Machine-learning estimates, not calculations

ML-estimated HSE06 predicts that Ta_i in the +1 charge state in bulk 2H-WS2 has a migration barrier of 1.54 eV.
ML-predicted r2SCAN gives C on interstitial sites [+4] in Y3Al5O12 in Ia-3d (garnet) a migration barrier of 1.44 eV.